Estimates from a network trained on simulations (not calculations).

formula & space group & system & theory & remark & result \\
\hline
rhombohedral CuCdScS3 & R3m & - & ML-r2SCAN+D4 & - & estimated band gap 1.21 eV \\
rhombohedral Y2Mg2In3TcN8 & R3m & at 300 K & ML-r²SCAN & - & isotopically pure lattice thermal conductivity 9.1 W/(m K) \\
amorphous Al2O3 with a CuSc overlayer, with 7 O/nm² at the interface & - & - & ML-r²SCAN & a learned potential made the glass; this method failed a lab check & effective work function 3.46 eV \\
BaCu4S3 & Pnma & - & ML-r2SCAN+U and PBEsol+U & - & electronic permittivity 10.1 \\
triclinic RbKCdF4 & P-1 & - & ML-r²SCAN & - & hole mass 3.4 m_e \\
Ca3ScAs3 & P213 & - & ML-r²SCAN & - & hole mass 0.50 m_e \\
monoclinic Li2Mo3Se4 & P21 & - & ML-r²SCAN & - & electronic permittivity by r2SCAN 10.7 \\
amorphous Ge49Si38Ca13 oxide & - & - & ML-r²SCAN & a learned potential made the glass & static dielectric constant 6.20 \\
amorphous La2O3-P2O5 (molar ratio 69:31) & - & - & ML-r2SCAN+rVV10 & a learned potential made the glass & formation energy -3.43 eV/atom \\
orthorhombic terbium trialuminide & Pmma & - & ML-r²SCAN & - & phonon-limited resistivity at 300 K 16.6 μΩ cm \\
monoclinic YUS4 & C2/m & - & ML-r2SCAN+rVV10 & - & formation energy -1.87 eV per atom \\
cubic Au6Mg23Zn & Fm-3m & - & ML-r2SCAN, quasi-harmonic to first order & - & mean linear thermal expansion at 300 K by r2SCAN 17.6 10⁻⁶/K \\
rhombohedral Sc2Se2S & R-3m & at 300 K & ML-r2SCAN+rVV10 & - & isotopically pure lattice thermal conductivity 7.3 W/(m K) \\
amorphous Sb19Si8Se73 & - & - & ML-r2SCAN+rVV10 & a learned potential made the glass & formation energy -0.15 eV/atom \\
monoclinic ScCoTiSe3 & P21/m & - & ML-HSE06 & - & estimated band gap 0.44 eV \\
orthorhombic Al7Ta18N12 & Pmma & - & ML-PBEsol & - & formation energy -1.03 eV per atom \\
amorphous HfO2-B2O3-P2O5 (molar ratio 81:13.7:5.4) & - & - & ML-r²SCAN & a learned potential made the glass & static dielectric constant 13.3 \\
cubic ScCoZn3 (110) & Pm-3m & - & ML-r²SCAN & - & surface energy 1.56 J/m² \\
monoclinic YO2 & C2/m & - & ML-r²SCAN & - & mean lattice thermal conductivity with one isotope of each element at 300 K by the Boltzmann equation in r2SCAN 17.4 W/(m K) \\
cubic GeTi (111) & Pm-3m & - & an ML model of the study of adsorption in HSE06+D4 (starting from r2SCAN's structures) & - & adsorption energy of H by HSE06+D4 -0.16 eV \\
amorphous Fe66Na23Zr11 oxide & - & - & ML-r2SCAN+rVV10 & a learned potential made the glass & formation energy -2.30 eV/atom \\
orthorhombic MgSc2ZnCo6B4C2 & Cmmm & - & ML-r²SCAN & - & plasma frequency 2.38 eV \\
monoclinic Ba2SiAs2 (010) & P21/c & from the bulk band edges & ML-HSE06 & - & ionization energy 2.78 eV \\
tetragonal Pd12InBi3 (211) & P4/mmm & - & ML-r²SCAN & - & work function 4.48 eV \\
orthorhombic platinum monogermanide (011) & Pnma & - & ML-r²SCAN & - & work function 4.76 eV \\
K3PuCuSe7 & P212121 & Sb on Se's site & ML-r2SCAN+rVV10 with HSE06 band edges & further charges may be stable & transition level above valence band (+1/0) 0.43 eV \\
Nb5W4Sc & P4/mmm & - & ML-r²SCAN & - & bulk modulus 192 GPa \\
orthorhombic La2ZnAl3 (110) & Fmmm & - & ML-r²SCAN & - & adsorption energy of F by r2SCAN -2.46 eV \\
Ti8NbB7 & Pbcn & Ti migration by the vacancy mechanism, path: the easiest & ML-r2SCAN on a learned potential's paths & - & migration barrier 2.06 eV \\
monolayer ZrNCl on Pd(111) & - & - & ML-r2SCAN+rVV10 & - & unrelaxed work of separation 0.49 J/m² \\
Ba7Nb3O15 & P1 & - & ML-r²SCAN & - & shear modulus 35.9 GPa \\
cubic Ba6ZrO8 & Fm-3m & - & ML-r2SCAN+rVV10 & - & bulk modulus 82 GPa \\